Rough figures, taken from calculations and perturbed at random.

The value we adopt for the approximate PBE0 Eb (energy cost of separating the pair) for v_O^{+2} + v_Si^{-1} → (v_O-v_Si)^{+1} of a missing O atom next to a missing Si atom (VO–VSi) in zircon-type HfSiO4 (remark: the host may rearrange around v_O–v_Si(+1); v_O–v_Si can rearrange into a lower defect; v_Si can rearrange into a lower defect) is 4.37 eV.
With exchange and correlation described by approximate hybrid DFT (HSE06), the Eb (energy cost of separating the pair) for C_P^{-1} + C_P^{-1} + 4 h⁺ → (C_P-C_P)^{+2} for a C dopant on a P site next to a C dopant on a P site (CP–CP) in zinc-blende InP is 2.95 eV.
We consider H in an interstitial position next to H in an interstitial position (H_i–H_i) in 2H-WSe2, for which the approximate hybrid DFT (HSE06) Eb (energy cost of separating the pair) for p-type limit, EF = Ev is -0.46 eV.
For the Eb (energy cost of separating the pair) for C_O^{+4} + Li_i^{+1} → (C_O-Li_i)^{+5} for a C dopant on an O site next to Li in an interstitial position (C_O–Li_i) in β-Ga2O3 (C2/m, no. 12) (remark: C_O–Li_i(+5) may not be converged; the host may rearrange around C_O–Li_i(+5)), the approximate hybrid DFT (HSE06) value is -1.77 eV.
Checked the approximate hybrid DFT (HSE06) Eb (energy cost of separating the pair) for F_O^{+1} + v_Be^{-2} → (F_O-v_Be)^{-1} for a F dopant on an O site next to a missing Be atom (FO–VBe) in wurtzite BeO and got about 2.8 eV.
The approximate hybrid DFT (HSE06) prediction for the Eb (energy cost of separating the pair) for n-type limit, EF = Ec of an As dopant on a Te site next to a Cl dopant on a Te site (AsTe–ClTe) in zinc-blende CdTe is about 0.2 eV.
This section concerns antisite C on the Si sublattice next to a missing Si atom (CSi–VSi) in 3C-SiC (remark: C_Si–v_Si can rearrange into a lower defect; v_Si can rearrange into a lower defect), whose Eb (energy cost of separating the pair) for C_Si^{0} + v_Si^{0} → (C_Si-v_Si)^{0} in approximate DFT (r2SCAN) is about 0.87 eV.
The approximate PBE0 prediction for the Eb (energy cost of separating the pair) for O_i^{0} + O_i^{+1} → (O_i-O_i)^{+1} of an O interstitial next to an O interstitial (O_i–O_i) in sapphire (Al2O3) is 0.67 eV.
With the approximate hybrid DFT (HSE06) functional, the Eb (energy cost of separating the pair) for EF = Ev + Eg/2 for a substitutional Au atom next to a Si interstitial (Au_Si–Si_i) in Si-I (remark: Au_Si–Si_i(+1) has rearranged away from the named sites) works out to 3.7 eV.
For Sc on Al's site next to Ti on Al's site in wurtzite AlN (P63mc), the Eb (energy cost of separating the pair) for EF = Ev + Eg/2 expected from approximate hybrid DFT (HSE06) is about 0.34 eV.
Note that the approximate hybrid DFT (HSE06) Eb (energy cost of separating the pair) for n-type limit, EF = Ec for Na on Zn's site next to interstitial Zn in wurtzite ZnO (P63mc) (remark: Na_Zn–Zn_i(+1) has rearranged away from the named sites; a level of Na_Zn may be missing) is about 2.2 eV.
Within approximate hybrid DFT (HSE06), the Eb (energy cost of separating the pair) for EF = Ev + Eg/2 for Al on Ge's site next to F on O's site in rutile GeO2 (P42/mnm) comes to about 1.1 eV.
Approximate PBE0 predicts the Eb (energy cost of separating the pair) for N_O^{+4} + Si_Hf^{0} → (N_O-Si_Hf)^{+4} for a N dopant on an O site next to antisite Si on the Hf sublattice (NO–SiHf) in HfSiO4 (I4_1/amd, no. 141) (remark: N_O–Si_Hf(+4) may not be converged) to be 3.82 eV.
Going by approximate hybrid DFT (HSE06), the Eb (energy cost of separating the pair) for C_N^{+1} + Ca_Ga^{+1} → (C_N-Ca_Ga)^{+2} for a C dopant on a N site next to a Ca dopant on a Ga site (CN–CaGa) in wurtzite GaN (P6_3mc, no. 186) should be about 2.06 eV.
Note on a N dopant on an O site next to a missing O atom (NO–VO) in zircon (ZrSiO4): Eb (energy cost of separating the pair) for N_O^{-1} + v_O^{-2} → (N_O-v_O)^{-3} with approximate PBE0 is about -0.05 eV.
The approximate DFT (r2SCAN) functional places the Eb (energy cost of separating the pair) for P_Si^{+1} + v_Si^{-1} → (P_Si-v_Si)^{0} for P on Si's site next to a vacancy of Si in diamond cubic Si (Fd-3m) at about 0.9 eV.
For a Ca dopant on an Y site next to a Hf dopant on an Y site (CaY–HfY) in cubic Y2O3, the Eb (energy cost of separating the pair) for Ca_Y^{-1} + Hf_Y^{0} → (Ca_Y-Hf_Y)^{-1} expected from approximate hybrid DFT (HSE06) is -0.10 eV.
The approximate hybrid DFT (HSE06) functional places the Eb (energy cost of separating the pair) for EF = Ev + Eg/2 for a Mg dopant on an In site next to a N dopant on a P site (MgIn–NP) in ZB InP at about 0.34 eV.
